Ac3HfFe8 in R3m, #160 by ML-r2SCAN meta-GGA -> estimated band gap 0.00 eV
CaMnInO6 in P-31c, #163 by ML-r2SCAN meta-GGA -> hole effective mass 4.9 m₀
amorphous B0.65Ca0.23Al0.12O1.385 by ML-r2SCAN+rVV10 (remark: a learned potential made the glass) -> ρ 2.46 g/cm^3
HgCdSe2 in P-4m2, interstitial H by an ML model of the study of a defect (r2SCAN+rVV10, against HSE06's band edges) (remark: further charges may be stable) -> mid-gap defect formation energy in the most favourable chemical-potential limit 0.89 eV